{"formula": "ZnNbSbO6", "sg": "P-31c", "case": "at 300 kelvin", "xc": "ML-DFT (r2SCAN)", "κL (isotopically pure) [W/m·K]": 3}
{"formula": "Tl9Zn2Cd2TeS9", "sg": "P21/c", "xc": "ML-r2SCAN+rVV10", "direction-averaged phonon thermal conductivity of the isotopically pure crystal at 300 K from the Boltzmann transport equation with r2SCAN [W/m·K]": 0.4}
{"formula": "Rb3(SeH)Se", "sg": "P21/c", "case": "at 300 kelvin", "xc": "ML-r2SCAN+rVV10", "κL (isotopically pure) [W/m·K]": 0.5}
{"formula": "Ba3Sb2", "sg": "I-42d", "case": "at 300 kelvin", "xc": "ML-DFT (r2SCAN)", "κL (isotopically pure) [W/m·K]": 0.8}
{"formula": "Mg6Si5Ni4O20", "sg": "Imma", "case": "at 300 kelvin", "xc": "ML-DFT (r2SCAN)", "κL (isotopically pure) [W/m·K]": 15}
{"formula": "LiBe2AlGe4O8Cl8", "sg": "Cc", "case": "temperature: 300", "xc": "ML-DFT (r2SCAN)", "direction-averaged phonon thermal conductivity of the isotopically pure crystal at 300 K from the Boltzmann transport equation with r2SCAN [W/m·K]": 0.9}
{"formula": "Ca2ScTaO6", "sg": "P21/m", "case": "at 300 kelvin", "xc": "ML-DFT (r2SCAN)", "κL (isotopically pure) [W/m·K]": 4}
{"formula": "Cs2Y3BO4N2", "sg": "R-3m", "case": "temperature: 300", "xc": "ML-r2SCAN+rVV10", "direction-averaged phonon thermal conductivity of the isotopically pure crystal at 300 K from the Boltzmann transport equation with r2SCAN [W/m·K]": 5}